Estimates for ideal, clean interfaces

1. orthorhombic Nb₂C(100)/tetragonal PtS(112): surrogate r2SCAN+rVV10 (remark: this method failed a lab check: work of separation) ideal work of separation (W_sep) 3.51 J m⁻²